Rough figures, taken from calculations and perturbed at random.

For the migration barrier ΔE_m in all three dimensions (upper limit) for interstitial sodium diffusion in β-gallia (q = +1), the approximate r2SCAN value is 1.8 eV.
The approximate r2SCAN number for the E(Si site, 1st atomic layer of Si) − E(main interface site) of antimony substituted for germanium or silicon at the interface of Ge grown on Si(110) (1.59×10¹⁴ per cm²) is about 0.01 eV.
We consider interstitial zinc diffusion in zinc-blende gallium(III) phosphide (q = +2), for which the approximate HSE06 E_mig for 3D diffusion is 0.93 eV.
The predicted valence band discontinuity ΔE_v (positive if higher in AlAs0.1875Sb0.8125) for the AlAs0.1875Sb0.8125/In0.375Ga0.625As0.8125Sb0.1875 heterojunction, (001) orientation, at the in-plane lattice constant of GaSb, using approximate HSE06+SOC, is -0.38 eV.
Note that the approximate HSE06 E_rel (Si site, Si0.5Ge0.5 atomic layer 2, main interface site = 0) for the Si0.5Ge0.5/Si(110) heterojunction with Be on an interfacial Ge or Si site (1.19×10¹⁴ per cm²) (remark: the alloy is an ordered stand-in) is 0.0 eV.
If you need the minimum energy found with respect to the nearest pair for charge +2 and defect–defect distance 4.37 Å for a defect pair of a silicon atom occupying an aluminum lattice site and a hafnium atom occupying an aluminum lattice site (SiAl–HfAl) in w-aluminum nitride, approximate r2SCAN gives 0.0 eV.
The E_seg (relative to bulk Al0.25Ga0.75As) obtained with approximate r2SCAN for beryllium substituted for aluminum or gallium at the interface between Al0.25Ga0.75As and the GaAs(001) substrate (1.56×10¹⁴ per cm²) is about -0.06 eV.
Q: What is the approximate r2SCAN minimum energy found with respect to the nearest pair for charge +1 and defect–defect distance 3.73 Å for In on Ga's site next to S on N's site in wurtzite GaN (P63mc)? A: -0.29 eV.
The short answer is that the approximate r2SCAN E_mig for 3D diffusion for diffusion of cobalt-site gallium via cobalt vacancies in fluorite-type cobalt disilicide is about 3.55 eV.
This section concerns a defect pair of bismuth on a lattice site and arsenic on a lattice site (BiGe–AsGe) in diamond-cubic germanium, whose binding energy E_b for neutral pair from neutral constituents (energy released on pairing) in approximate HSE06 is 0.0 eV.
In approximate r2SCAN, the ΔE_seg (bulk Si → interface) associated with the Li interstitial at the interface between the Si layer and the underlying Si0.75Ge0.25(001) (1.66×10¹⁴ per cm²) (remark: the alloy is an ordered stand-in) is about -0.09 eV.
Here the binding energy E_b for F_O^-1 + V_O^0 → (F_O-V_O)^-1 (energy released on pairing) for F on O's site next to a vacancy of O in θ-Al2O3 (C2/m) is given by approximate r2SCAN as 0.39 eV.
In the case of the Si0.5Ge0.5/Si(111) heterojunction with N on an interfacial Ge or Si site (1.95×10¹⁴ per cm²) (remark: another sort of site lies lower; the alloy is an ordered stand-in), the ΔE_seg (bulk Si → interface) from approximate r2SCAN is -0.2 eV.
The migration barrier ΔE_m in all three dimensions (upper limit) for diffusion of titanium-site zinc via titanium vacancies in C54 titanium disilicide, according to approximate r2SCAN, is about 3.92 eV.
With approximate HSE06, the E_c − ε(−3/−4) for N on O's site next to a vacancy of Al in rhombohedral LaAlO3 (R-3c) is 2.54 eV.
